According to ML-r2SCAN+rVV10 with HSE06 band edges, Amm2 BaTiO3(100) on Pm-3m LaAlO3(110) has a valence band offset ΔE_v (positive if lower in LaAlO₃) of 0.3 eV.
At the ML-HSE06 level, a (131) slab of NbCd₂N₃ (C2/m) (from the bulk band edges) shows a valence band maximum below the vacuum level of 4.9 eV.
According to ML-r²SCAN, amorphous As34S26Nb40 (remark: a learned potential made the glass) has a dielectric constant κ (static) of 19.
At the ML-r2SCAN+rVV10 level, Ir₂ZnS₅ (C2/m) (remark: without LO-TO splitting) shows a highest phonon wavenumber at q = 0 (without LO–TO splitting) of 447 1/cm.